According to ML-DFT (r2SCAN), the (102) surface of SrZnSbCl (P4/nmm) (from the bulk band edges) has an ionization potential of 3.70 eV.